{"compound": "Co3O4Br", "space_group": "Cmcm", "system": "point defect Vac_Br", "method": "ML-r²SCAN with HSE06 band edges", "remark": "further charges may be stable", "(0/-) CTL below the CBM [eV]": 0.4}
{"compound": "W3Te2S4", "space_group": "Pca2_1", "system": "point defect N_S", "method": "ML-r²SCAN+rVV10 with HSE06 band edges", "remark": "further charges may be stable", "(0/-) CTL below the CBM [eV]": 0.8}
{"compound": "CdIn4Sb4Te", "space_group": "R3m", "system": "point defect Sn_Sb", "method": "ML-HSE06", "remark": "further charges may be stable", "(0/-) CTL below the CBM [eV]": 0.4}
{"compound": "Cu2Al2TeSe3", "space_group": "C2", "system": "point defect Si_Al", "method": "ML-DD-RSH-CAM", "remark": "further charges may be stable", "(0/-) CTL below the CBM [eV]": 0.6}